Ba5Co4O11 (space group C2/m), Al on Ba's site
functional: ML-r2SCAN with HSE06 band edges
remark: further charges may be stable
ε(0/-) − Ev: 2.4 eV

PbTaSbO6 (space group P312), V_{O} center
functional: ML-r2SCAN with HSE06 band edges
remark: further charges may be stable
ε(0/-) − Ev: 2.7 eV

BaYAgTe3 (barium yttrium silver telluride) (space group Cmcm), La_{Y} center
functional: ML-r2SCAN+rVV10 with HSE06 band edges
remark: further charges may be stable
ε(0/-) − Ev: 1.6 eV

Ag2WS4 (space group I-42m), W vacancy
functional: ML-DFT-HSE06
remark: further charges may be stable
ε(0/-) − Ev: 1.7 eV

BiGaTeO6 (space group P312), Se on O's site
functional: ML-DFT-HSE06
remark: further charges may be stable
ε(0/-) − Ev: 2.8 eV

Li8N2Se (space group I41md), Sb_{Se} center
functional: ML-DFT-HSE06
remark: further charges may be stable
ε(0/-) − Ev: 1.0 eV

Na14Sn2O9 (sodium tin oxide) (space group P-3), Na_{Sn} center
functional: ML-DFT-HSE06
remark: further charges may be stable
ε(0/-) − Ev: 1.0 eV

BaMgAsCl (space group P4/nmm), Pm_{Mg} center
functional: ML-r2SCAN with HSE06 band edges
remark: further charges may be stable; 4f levels left out
ε(0/-) − Ev: 2.3 eV

zircon-type ErPO4, Mg_{Er} center
functional: ML-DFT-HSE06
remark: further charges may be stable; 4f levels left out
ε(0/-) − Ev: 0.6 eV

La3CuSnSe3 (space group Cc), Se vacancy
functional: ML-DFT-HSE06
remark: further charges may be stable
ε(0/-) − Ev: 0.8 eV

InSb2S4Cl (space group C2/m), Se_{Cl} center
functional: ML-DFT-HSE06
remark: further charges may be stable
ε(0/-) − Ev: 0.3 eV

MgZnNiPtS4 (space group Pc), Mn_{Pt} center
functional: ML-r2SCAN with HSE06 band edges
remark: further charges may be stable
ε(0/-) − Ev: 1.7 eV

SnSe2O5 (space group C2/c), N_{O} center
functional: ML-DFT-HSE06
remark: further charges may be stable
ε(0/-) − Ev: 1.0 eV

La3AgO5 (lanthanum silver oxide) (space group R3m), O_{i} center
functional: ML-DFT-HSE06
remark: further charges may be stable
ε(0/-) − Ev: 1.1 eV

Sr3ZrO5 (strontium zirconium oxide) (space group I4/mcm), Nb_{Zr} center
functional: ML-DFT-HSE06
remark: further charges may be stable
ε(0/-) − Ev: 4.3 eV

LaSc7O12 (space group C2/c), Mg on Sc's site
functional: ML-r2SCAN with HSE06 band edges
remark: further charges may be stable
ε(0/-) − Ev: 0.9 eV

Ca(N3)2 (space group Fddd), Sn_{N} center
functional: ML-r2SCAN with HSE06 band edges
remark: further charges may be stable
ε(0/-) − Ev: 2.7 eV

SrYAuS3 (strontium yttrium gold sulfide) (space group Cmcm), Mg_{Y} center
functional: ML-r2SCAN+rVV10 with HSE06 band edges
remark: further charges may be stable
ε(0/-) − Ev: 0.2 eV

ZrO2 (space group P21/c), Al on Zr's site
functional: ML-DFT-HSE06
remark: further charges may be stable
ε(0/-) − Ev: 0.9 eV

CaO2 (calcium oxide) (space group C2/c), Cl_{O} center
functional: ML-r2SCAN with HSE06 band edges
remark: further charges may be stable
ε(0/-) − Ev: 2.1 eV

BeSiN2 (space group I-42d), N_{Si} center
functional: ML-DFT-HSE06
remark: further charges may be stable
ε(0/-) − Ev: 3.5 eV

AgC2N3 (space group Pnma), Sr_{Ag} center
functional: ML-DFT-HSE06
remark: further charges may be stable
ε(0/-) − Ev: 3.8 eV

BeSiNP (space group Cc), Ni_{Be} center
functional: ML-r2SCAN with HSE06 band edges
remark: further charges may be stable
ε(0/-) − Ev: 1.9 eV

AsVO4 (space group P21/m), O_{i} center
functional: ML-r2SCAN+rVV10 with HSE06 band edges
remark: further charges may be stable
ε(0/-) − Ev: 2.1 eV

AlNbO4 (aluminum niobium oxide) (space group P2/c), Cl_{O} center
functional: ML-DFT-HSE06
remark: further charges may be stable
ε(0/-) − Ev: 4.2 eV

yttrium gallium garnet (Y3Ga5O12), Cr_{Y} center
functional: ML-r2SCAN with HSE06 band edges
remark: further charges may be stable
ε(0/-) − Ev: 4.0 eV

CoNbO4 (cobalt niobium oxide) (space group C2/m), V_{O} center
functional: ML-DD-RSH-CAM
remark: further charges may be stable
ε(0/-) − Ev: 3.6 eV

Sm2ZrO5 (samarium zirconium oxide) (space group Cmcm), V_{O} center
functional: ML-r2SCAN with HSE06 band edges
remark: further charges may be stable; 4f levels left out
ε(0/-) − Ev: 5.2 eV

CaZnOS (space group P63mc), N_{S} center
functional: ML-DFT-HSE06
remark: further charges may be stable
ε(0/-) − Ev: 1.1 eV

SrZn2Si2O7 (space group Cmcm), Hg_{Zn} center
functional: ML-r2SCAN with HSE06 band edges
remark: further charges may be stable
ε(0/-) − Ev: 4.6 eV

TiSnO4 (space group I41md), Al on Sn's site
functional: ML-DFT-HSE06
remark: further charges may be stable
ε(0/-) − Ev: 0.5 eV

GaAl3Sb4 (space group P-43m), Be on Al's site
functional: ML-DFT-HSE06
remark: further charges may be stable
ε(0/-) − Ev: 0.0 eV